Output of a DFT surrogate

| Compound | Symmetry | Functional | Bulk modulus [GPa] |
|---|---|---|---|
| Pt2LiTe4 | R-3m | ML-r2SCAN+rVV10 | 49.9 |
| Sr2Pt3ZnLa4 | P-4m2 | ML-r2SCAN | 49.1 |